Approximate values: calculated results with some random noise added.

In the approximate DFT-HSE06 description of interstitial Mg diffusion in BAs (boron arsenide) (No. 216, zinc-blende, 2+ charge state), the migration barrier for 3D percolation is about 2.35 eV.
Question: For a defect pair of Sb on the Sn site and H at an interstitial site in cassiterite (tin dioxide), what is the pair binding energy ((Sb_Sn-H_i)•• from Sb_Sn• + H_i•, energy cost of separating the pair) in approximate PBE0? Answer: -0.05 eV.
The approximate r2SCAN with HSE06 band edges number for the p-type barrier height of largely disordered BeMo on top of amorphous ZrO2, with 2 O/nm² at the interface (remark: a learned potential made the glass; doubtful) is about 4.35 eV.
Property: conduction band offset (MoSe2 relative to antimonene); system: a MoSe2/antimonene van der Waals heterostructure; approximate r2SCAN+rVV10 with HSE06 band edges value: -0.30 eV.
